Values estimated by a neural network for materials that may not exist:

1. VB2 (10-11) on top of BaTiF6 (11-20): ML-r2SCAN+rVV10 with HSE06 band edges (remark: this method failed a lab check) Schottky barrier Φn 0.57 eV
2. Fm-3m NdSe(100) on P4/nmm PrOCl(001): ML-r2SCAN+rVV10 with HSE06 band edges (remark: this method failed a lab check; 4f levels left out) Schottky barrier Φn 0.68 eV
3. TiN (100) on top of SiC (100) (F-43m): ML-r2SCAN+rVV10 with HSE06 band edges (remark: this method failed a lab check) Schottky barrier Φn 0.80 eV
4. NbGe2 (10-10) on top of rhombohedral CuAlO2 (01-12): ML-r2SCAN+rVV10 with HSE06 band edges (remark: this method failed a lab check) Schottky barrier Φn 1.36 eV
5. Ta5B6 (111) on top of SiS2 (110): ML-r2SCAN+rVV10 with HSE06 band edges (remark: this method failed a lab check) Schottky barrier Φn 1.15 eV
6. Ti2O (0001) on top of ZnSiN2 (120): ML-r2SCAN+rVV10 with HSE06 band edges (remark: this method failed a lab check) Schottky barrier Φn 1.87 eV
7. Co2MnSi (111) on top of Te (10-10): ML-r2SCAN+rVV10 with HSE06 band edges (remark: this method failed a lab check) Schottky barrier Φn 0.27 eV
8. Ru2B3 (10-11) on top of Ge (100): ML-r2SCAN+rVV10 with HSE06 band edges (remark: this method failed a lab check) Schottky barrier Φn 0.66 eV
9. BaPd (111) on top of Li3Sb (110), lattice match 2: ML-r2SCAN+rVV10 with HSE06 band edges (remark: this method failed a lab check) Schottky barrier Φn 0.41 eV
10. Co2AlSi2 (11-20) on top of Ge (100): ML-r2SCAN+rVV10 with HSE06 band edges (remark: this method failed a lab check) Schottky barrier Φn 0.65 eV
11. Pt5Se4 (001) on top of PdSe2 (001): ML-r2SCAN+rVV10 with HSE06 band edges (remark: this method failed a lab check) Schottky barrier Φn 0.39 eV
12. Fm-3m Cu(110) on R-3m Tl2O(0001): ML-r2SCAN+rVV10 with HSE06 band edges (remark: this method failed a lab check) Schottky barrier Φn -0.23 eV
13. YGe (001) on top of Y2O3 (110): ML-r2SCAN+rVV10 with HSE06 band edges (remark: this method failed a lab check) Schottky barrier Φn 1.37 eV
14. Cmcm NiB(110) on Fd-3m ZnAl2S4(110): ML-r2SCAN+rVV10 with HSE06 band edges (remark: this method failed a lab check) Schottky barrier Φn 1.20 eV
15. hexagonal NbN (10-10) on top of BaMg2As2 (10-11), lattice match 2: ML-r2SCAN+rVV10 with HSE06 band edges (remark: this method failed a lab check) Schottky barrier Φn 1.41 eV
16. LaMg2 (111) on top of LaNbO4 (110): ML-r2SCAN+rVV10 with HSE06 band edges (remark: this method failed a lab check) Schottky barrier Φn 0.66 eV
17. Pd2B (110) on top of GaP (110): ML-r2SCAN+rVV10 with HSE06 band edges (remark: this method failed a lab check) Schottky barrier Φn 1.41 eV
18. P4/mmm CoPt(100) on Fd-3m Ge(100): ML-r2SCAN+rVV10 with HSE06 band edges (remark: this method failed a lab check) Schottky barrier Φn 0.62 eV
19. P-3m1 PtSe2(0001) on I4/mmm Ba2ZrS4(001): ML-r2SCAN+rVV10 with HSE06 band edges (remark: this method failed a lab check) Schottky barrier Φn 0.64 eV
20. Re (0001) on top of Ca2V2O7 (100): ML-r2SCAN+rVV10 with HSE06 band edges (remark: this method failed a lab check) Schottky barrier Φn 0.70 eV
21. Fm-3m Pt(111) on Pnnm InS(010): ML-r2SCAN+rVV10 with HSE06 band edges (remark: this method failed a lab check) Schottky barrier Φn 0.99 eV
22. Bi2Ir2O7 (111) on top of RbPrSe2 (10-14): ML-r2SCAN+rVV10 with HSE06 band edges (remark: this method failed a lab check; 4f levels left out) Schottky barrier Φn 1.22 eV
23. Fe4N (111) on top of Cs2O (0001): ML-r2SCAN+rVV10 with HSE06 band edges (remark: this method failed a lab check) Schottky barrier Φn 1.70 eV
24. δ-NbN (100) on top of LiOH (001): ML-r2SCAN+rVV10 with HSE06 band edges (remark: this method failed a lab check) Schottky barrier Φn 1.37 eV
25. Co2FeGa (110) on top of Ba2MgWO6 (110): ML-r2SCAN+rVV10 with HSE06 band edges (remark: this method failed a lab check) Schottky barrier Φn 0.55 eV
26. TaB (001) on top of cubic CdSe (100): ML-r2SCAN+rVV10 with HSE06 band edges (remark: this method failed a lab check) Schottky barrier Φn 0.05 eV
27. Ta5Si3 (101) on top of RbLuS2 (0001): ML-r2SCAN+rVV10 with HSE06 band edges (remark: this method failed a lab check) Schottky barrier Φn 2.90 eV
28. TiAl3 (001) on top of BaSrTi2O6 (110) [perovskite (100)]: ML-r2SCAN+rVV10 with HSE06 band edges (remark: this method failed a lab check) Schottky barrier Φn 0.21 eV
29. SrSn2As2 (0001) on top of LaSeF (10-10): ML-r2SCAN+rVV10 with HSE06 band edges (remark: this method failed a lab check) Schottky barrier Φn 0.59 eV
30. Ni3Se2 (10-11) on top of RuS2 (100): ML-r2SCAN+rVV10 with HSE06 band edges (remark: this method failed a lab check) Schottky barrier Φn 0.32 eV
31. Ag (111) on top of GdInO3 (10-10): ML-r2SCAN+rVV10 with HSE06 band edges (remark: this method failed a lab check; 4f levels left out) Schottky barrier Φn 0.87 eV
32. Pm-3m Pd3Sn(111) on F-43m SiC(110): ML-r2SCAN+rVV10 with HSE06 band edges (remark: this method failed a lab check) Schottky barrier Φn 0.74 eV